Estimates, from a fitted model

Columns: ML-estimated volume per atom [Å^3]; ML-estimated Knoop hardness [GPa]; ML-estimated bulk modulus [GPa]; ML-estimated highest phonon frequency [cm⁻¹]; ML-estimated Debye temperature θ_D [kelvins]
K5 Pt7: 23.8 2.2 60 234 183
FCl: 20.0 0.67 7.7 644 167
Na1 O4 Pd1 Y1: 12.25 7.2 115 630 434
F4 H4 N1 Rh1: 8.99 2.6 34.2 2399 364
AgGa0.4La0.6S2 (I-42d, no. 122): 22.3 2.1 57 360 229
Cs2Pb0.9884Te0.0116Cl6: 31.6 0.75 10.6 291 122
H2 Hg2 Mn2 O11 S2: 12.13 2.2 53 2279 270
NdIr4.85Rh0.15: 17.31 5.8 229 234 270